Surrogate-model predictions

* monoclinic ZrO2 (P21/c), Sb_Zr-Zn_Zr pair: ML-HSE06 complex binding energy for total charge +2 0.12 eV